Formula	Symmetry	Functional	G-modulus [GPa]
orthorhombic Br3ClF4	Pbca	ML-r²SCAN+rVV10	7